Surrogate-model predictions

Formula	Symmetry	Case	Method	Result
monoclinic HfO2	P21/c	Al on Hf's site next to interstitial Fe	ML-HSE06	binding energy (positive if they attract) (Al_Hf(0) + Fe_i(+3) → Al_Hf–Fe_i(+3)) 1.98 eV
wurtzite AlN	-	sulfur–silicon defect pair (S_N–Si_N)	ML-estimated HSE06	binding energy (positive if they attract) (S_N(+1) + Si_N(+3) → S_N–Si_N(+4)) -0.9 eV
4H-SiC	P63mc	phosphorus–iron defect pair (P_Si–Fe_i)	ML-estimated HSE06	binding energy (positive if they attract) (Fermi level at the conduction band's bottom) 0.14 eV
alpha-Al2O3	R-3c	Sn on Al's site next to interstitial O	ML-HSE06	binding energy (positive if they attract) (Fermi level at mid-gap) 0.93 eV